* 4H-SiC(000-1) contacted by TaRu: ML-r2SCAN with HSE06 band edges (remark: this method failed a lab check) electron barrier 1.2 eV
* Cs2KLi2I5 [C2/m], (111) surface: ML-DFT-r2SCAN ionization potential 5.6 eV
* c-BN(001) contacted by Ti3Ga: ML-r2SCAN with HSE06 band edges (remark: this method failed a lab check) electron barrier 2.9 eV
* non-crystalline Si–Al–La–O–N (16.5 at.% Si, 13.3 at.% Al, 10.4 at.% La, 42.5 at.% O and 17.3 at.% N): ML-r2SCAN+rVV10 (remark: a learned potential made the glass) density 4.0 g/cm³
* PbCuCa [P-62m]: ML-DFT-r2SCAN resistivity at 300 K 26 μΩ cm
* BaNd2S4 [Pnma], (210) surface: ML-r2SCAN+rVV10 (remark: 4f levels left out) ionization potential 5.4 eV
* Ti10Zr5O6 [P4mm], (201)-oriented surface: ML-DFT-r2SCAN work function 3.5 eV
* ZnO(10-10) contacted by SrSi: ML-DFT-r2SCAN interface energy -2.1 J/m²
* Sc2ZnO4 spinel: ML-DFT-r2SCAN electronic permittivity 4.2
* a-NbNiAlSi (atomic ratio Nb:Ni:Al:Si = 53:18:17:12): ML-DFT-r2SCAN (remark: a learned potential made the glass; the modulus is about 15% above a fully relaxed glass's) Young's modulus 154 GPa
* GaN(000-1) contacted by ScGa2: ML-r2SCAN with HSE06 band edges (remark: this method failed a lab check) electron barrier 0.5 eV
* Sc21Ge2Te8As8 [P4_2/mcm], (100)-oriented surface: ML-DFT-r2SCAN work function 3.5 eV
* CuAlS2(103) grown on zircon-type HoVO4(101): ML-r2SCAN+rVV10 with HSE06 band edges (remark: 4f levels left out) valence offset (film less substrate) 2.8 eV
* Zn3NbTi2SbO11 [P-1]: ML-DFT-r2SCAN shear modulus 58 GPa
* AlGaN2(0001) contacted by TiPt8: ML-DFT-r2SCAN interface energy 0.8 J/m²
* Ba3TiS5 [P3121]: ML-DFT-HSE06 predicted band gap 2.3 eV
* Sc5O2 [C2/c]: ML-DFT-r2SCAN plasma frequency 1.5 eV
* NaSeAsS4 [I4/mcm]: ML-DFT-r2SCAN electronic permittivity 5.2
* Nb in Al at 650 K: ML-DFT-r2SCAN free energy of segregation to grain boundaries -0.4 eV
* NdZn2N [R-3m]: ML-DFT-r2SCAN formation energy -0.7 eV per atom
* InGaP2(110) contacted by Mo: ML-DFT-r2SCAN interface energy 1.0 J/m²
* interface between Tl(0001) and SrF2(111) (fluorite type): ML-r2SCAN+rVV10 with HSE06 band edges electron barrier 3.0 eV
* Co5Mg3B2 [P4/mbm]: ML-DFT-r2SCAN formation energy 0.0 eV per atom
* Fe2HgCl8 [C2/m]: ML-r2SCAN+U+rVV10 and HSE06 static dielectric constant 7
* Sn2S3(101)/BaSnO3(110): ML-r2SCAN+rVV10 (remark: this method failed a lab check) work of separation 0.5 J/m²
* BeRhMn2 [P4/nmm]: ML-r2SCAN, quasi-harmonic to first order mean linear thermal expansion at 300 K by r2SCAN 11 10⁻⁶/K
* Y(0001) contact to 1L SnSe: ML-r2SCAN+rVV10 with HSE06 band edges (remark: this method failed a lab check) electron barrier 0.7 eV
* Mn3Co3Cu2O16 [Cm]: ML-r2SCAN+U mean electron effective mass 11 electron masses
* Rh5La6 [P-31m], (3-1-21)-oriented surface: an ML model of the study of adsorption in HSE06 (starting from r2SCAN's structures) adsorption energy of Cl by HSE06 -2.7 eV
* Fe15VZr4MgCa3 [P3m1]: ML-DFT-PBEsol predicted band gap 0.0 eV
* Ni3Co5Mn2 [R-3m]: ML-DFT-r2SCAN bulk modulus 186 GPa
* Pt4Si [I4/m]: ML-DFT-r2SCAN resistivity at 300 K 13 μΩ cm